Output of a DFT surrogate for materials that may not exist (not first-principles results):

Compound & Symmetry & Case & Method & Remark & Result \\
\hline
CaAu2Ga3 & C2/m & (010) surface & ML-DFT-r2SCAN & - & vacuum work function 4.1 eV \\
V₂Ga₂H₂ICl & R3m, No. 160 & - & ML-HSE06+D3 & - & predicted band gap E_g 0.3 eV \\
amorphous B80Zr12Si8 & - & - & ML-DFT-r2SCAN & a learned potential made the glass & formation energy -0.1 eV atom⁻¹ \\
Zr3Cd4Te4S6 & Cmc21 & interstitial Te, in the growth that favours it most & ML-r²SCAN+rVV10 with HSE06 band edges & further charges may be stable & defect formation enthalpy with the Fermi energy at midgap 1.3 eV \\